| compound | space group | functional | ωp [eV] |
|---|---|---|---|
| AgCuPd2 | R3m | ML-r²SCAN | 6.29 |